Surrogate-model predictions

- α-GaN, cadmium–yttrium defect pair (Cd_Ga–Y_Ga): surrogate DFT-HSE06 binding energy (positive if they attract) (Cd_Ga(0) + Y_Ga(0) → Cd_Ga–Y_Ga(0)) 0.04 eV
- zinc-blende SiGe [No. 216], vacancy–nickel defect pair (V_Si–Ni_i), alloy in an ordered configuration: surrogate DFT-HSE06 binding energy (positive if they attract) (v_Si(-2) + Ni_i(0) → v_Si–Ni_i(-2)) 1.33 eV
- ferroelectric orthorhombic HfO2, chromium–nitrogen defect pair (Cr_i–N_i): estimated DFT-HSE06 (remark: shallow levels aren't counted) transition level above valence band (+4/+3) 1.67 eV
- w-AlN, barium–calcium defect pair (Ba_Al–Ca_Al): ML-predicted DFT-HSE06 binding energy (positive if they attract) (Ba_Al(+1) + Ca_Al(+1) → Ba_Al–Ca_Al(+2)) 0.55 eV
- SiC [No. 186], interstitial tungsten (W_i) diffusion, 4H, doubly positive: surrogate DFT-r2SCAN migration barrier 2.36 eV
- YOF [R-3m], W migration by the interstitial mechanism, rhombohedral, charge +1: ML-predicted DFT-r2SCAN migration barrier 1.88 eV
- MgO [Fm-3m], Be on Mg's site next to a vacancy of O: ML-DFT-HSE06 binding energy (positive if they attract) (Be_Mg(0) + v_O(0) → Be_Mg–v_O(0)) 0.21 eV
- quartz (SiO2) [No. 154], hafnium–sulfur defect pair (Hf_Si–S_O): estimated DFT-HSE06 binding energy (positive if they attract) (between neutral defects) 0.08 eV
- zinc-blende ZnS [No. 216], tellurium–vacancy defect pair (Te_S–V_S): ML-DFT-HSE06 binding energy (positive if they attract) (Te_S(0) + v_S(+2) → Te_S–v_S(+2)) 0.29 eV
- h-BN [P63/mmc], Nb on B's site next to Si on B's site: ML-DFT-HSE06 (remark: shallow levels aren't counted) transition level above valence band (-1/-2) 5.53 eV
- Ge [No. 227], V_Ge-mediated O_Ge diffusion, diamond-cubic, singly negative: ML-estimated DFT-r2SCAN migration barrier 1.17 eV
- ZrSiO4 [No. 141], interstitial platinum (Pt_i) diffusion, zircon-type, net charge 0: ML-predicted DFT-r2SCAN migration barrier 0.63 eV
- baddeleyite (ZrO2), beryllium–tungsten defect pair (Be_Zr–W_Zr): ML-predicted DFT-HSE06 binding energy (positive if they attract) (Be_Zr(-2) + W_Zr(0) → Be_Zr–W_Zr(-2)) 0.2 eV
- Al2O3 [No. 167], V_Al-mediated Re_Al diffusion, corundum, doubly negative: surrogate DFT-HSE06 migration barrier 2.8 eV
- Ti [No. 194], V_Ti-mediated Sr_Ti diffusion, hcp: estimated DFT-r2SCAN migration barrier 1.28 eV
- bixbyite In2O3 [No. 206], calcium–hafnium defect pair (Ca_In–Hf_In): ML-predicted DFT-HSE06 (remark: shallow levels aren't counted) transition level above valence band (+1/0) 0.32 eV